Surrogate-model predictions

| formula | space group | system | method | result |
|---|---|---|---|---|
| alpha-GaN | - | Y-Sc pair (YGa–ScGa) | estimated HSE06 | binding energy of the complex (positive if bound) for neutral defects 0 eV |
| zinc-blende GaAs | - | Nb-Ag pair (NbGa–AgGa) | ML-estimated HSE06 | binding energy of the complex (positive if bound) for (Ag_Ga–Nb_Ga)⁻¹ from Ag_Ga⁻² + Nb_Ga⁺¹ 0.66 eV |
| rutile SnO2 | P42/mnm | Fe on Sn's site next to interstitial Ni | ML-predicted HSE06 | binding energy of the complex (positive if bound) for (Fe_Sn–Niᵢ)⁰ from Fe_Sn⁰ + Niᵢ⁰ 0.52 eV |
| beta-Si₃N₄ | P6₃/m | vacancy-B pair (VSi–BSi) | surrogate HSE06 | binding energy of the complex (positive if bound) for (B_Si–V_Si)⁻³ from B_Si⁻¹ + V_Si⁻² -0.53 eV |
| bixbyite In2O3 | Ia-3 | Mo on In's site next to S on O's site | surrogate HSE06 | binding energy of the complex (positive if bound) for (Mo_In–S_O)⁺¹ from Mo_In⁺¹ + S_O⁰ 0.27 eV |
| diamond-cubic Ge | - | Zn-Pt pair (ZnGe–PtGe) | surrogate HSE06 | binding energy of the complex (positive if bound) for E_F at midgap 0.59 eV |
| diamond cubic Si | Fd3̄m | C-Mo pair (Cᵢ–Mo_Si) | estimated HSE06 | binding energy of the complex (positive if bound) for (Mo_Si–Cᵢ)⁺² from Mo_Si⁺² + Cᵢ⁰ 0.86 eV |
| ferroelectric orthorhombic HfO₂ | - | C-Se pair (Cᵢ–Se_O) | ML-predicted HSE06 | binding energy of the complex (positive if bound) for (Se_O–Cᵢ)⁺⁶ from Se_O⁺² + Cᵢ⁺⁴ -0.98 eV |